Machine-learning estimates, not calculations

hafnon (HfSiO4), substitutional W on the Hf site in the first coordination shell of substitutional W on the Hf site by estimated HSE06 (remark: shallow levels aren't counted) => -1/-2 charge-state transition energy above the VBM 5.73 eV
α-BeO, Ca_Be-Mo_Be pair by estimated HSE06 (remark: shallow levels aren't counted) => -2/-4 charge-state transition energy above the VBM 9.27 eV
sapphire (Al2O3), Be_Al-C_i pair by ML-predicted HSE06 => binding energy (positive if they attract) (Be_Al(-1) + C_i(0) → Be_Al–C_i(-1)) 0.83 eV
InP, Ga substituting P and migrating via a P vacancy in the +3 charge state, zinc-blende by ML-estimated r2SCAN => rate-limiting migration barrier 1.91 eV
4H-carborundum, pair made of vanadium at the Si position and Zn at the Si position by ML-HSE06 => pair binding energy for Fermi energy at the conduction band edge (positive = bound) -0.86 eV
cubic Sc2O3 (Ia-3), interstitial Cu next to interstitial Fe by ML-estimated HSE06 => binding energy, neutral complex from neutral partners 0.58 eV
2H-WS2 (P63/mmc), V_S defect adjacent to Si at a site normally held by W by ML-HSE06 (remark: shallow levels aren't counted) => ε(-1/-2) measured down from the conduction band edge 0.64 eV
HfO2 (Pca21), Be replacing a Hf atom paired with a Ti_Hf substitution by ML-HSE06 (remark: shallow levels aren't counted) => -2/-3 charge-state transition energy above the VBM 4.16 eV
SiGe, ordered as zinc blende (the real alloy is random), nearest-neighbor pair of S at a Si site and a P_Ge substitution by ML-predicted HSE06 => binding energy of the neutral pair 0.99 eV
wurtzite GaN (P63mc), C on N's site next to interstitial K by surrogate HSE06 => binding energy (Fermi level at the valence band's top) -0.06 eV
Hf0.5Zr0.5O2 in hafnia's polar orthorhombic form, with Hf and Zr in alternate (001) planes, Fe_Zr-Ta_Hf complex by estimated HSE06 (remark: shallow levels aren't counted) => thermodynamic charge transition level (-2/-3) from the valence band 5.21 eV
monoclinic ZrO2, Na on the Zr site next to Se on the O site by ML-predicted HSE06 => defect-pair binding energy for Na_Zr(-1) + Se_O(+4) → Na_Zr–Se_O(+3) 3.26 eV
zinc-blende GaAs, substitutional Li on the Ga site next to Sr substituting for Ga by surrogate HSE06 (remark: shallow levels aren't counted) => -1/-2 ionization level above the VBM 0.59 eV
zinc-blende ZnSe, Sr substituting for Zn immediately neighbouring an extra H atom between lattice sites by ML-predicted HSE06 => binding energy (positive if they attract) (Fermi level at mid-gap) 0.31 eV
rutile SnO2, 1NN complex of F occupying one O site with the Na_i defect by ML-estimated HSE06 => charge-conserving binding energy for F_O(+1) + Na_i(+1) → F_O–Na_i(+2) -0.32 eV
wurtzite ZnO, C on O's site next to interstitial Zn by surrogate HSE06 => binding energy evaluated at the valence band's top -1.67 eV